Estimates from a network trained on simulations for possibly hypothetical materials (not first-principles results)

| Formula | Symmetry | Theory | Result |
|---|---|---|---|
| SnKBrS2 | C2/c | ML-r2SCAN+rVV10 shifted to the HSE06 gap | estimated onset energy in excess of the band gap Eg 0.239 eV |
| In7Cu4La3 | C2/m | ML-r2SCAN | interband ε2 at 2 eV 19.7 |